Ta2Se/single-layer phosphorene was studied in ML-r²SCAN+rVV10, where its unrelaxed interfacial cleavage energy equals 0.35 J/m^2.

Within ML-r²SCAN+rVV10, Pt(111)/single-layer GeS is found to have an unrelaxed interfacial cleavage energy of 2.30 J/m^2.

Within ML-r²SCAN+rVV10, TaS2/single-layer SnSe2 is found to have an unrelaxed interfacial cleavage energy of 0.25 J/m^2.

Within ML-r²SCAN+rVV10, HfSiS/single-layer MoSSe (Se side down) is found to have an unrelaxed interfacial cleavage energy of 0.30 J/m^2.

monolayer HfS2 on Ga(010) was studied in ML-r²SCAN+rVV10, where its unrelaxed interfacial cleavage energy equals 0.63 J/m^2.

CuZn(110)/single-layer PtS2 was studied in ML-r²SCAN+rVV10, where its unrelaxed interfacial cleavage energy equals 0.99 J/m^2.

Within ML-r²SCAN+rVV10, VN(100)/single-layer MoSi2N4 is found to have an unrelaxed interfacial cleavage energy of 0.44 J/m^2.

Within ML-r²SCAN+rVV10, Al(110)/single-layer MoTe2 is found to have an unrelaxed interfacial cleavage energy of 0.58 J/m^2.

graphite/single-layer SnSe2 was studied in ML-r²SCAN+rVV10, where its unrelaxed interfacial cleavage energy equals 0.29 J/m^2.

monolayer PtSe2 on Sb(01-12) was studied in ML-r²SCAN+rVV10, where its unrelaxed interfacial cleavage energy equals 0.39 J/m^2.

Within ML-r²SCAN+rVV10, NbC(100)/single-layer h-BN is found to have an unrelaxed interfacial cleavage energy of 0.41 J/m^2.

Within ML-r²SCAN+rVV10, monolayer PtTe2 on Pt(100) is found to have an unrelaxed interfacial cleavage energy of 2.09 J/m^2.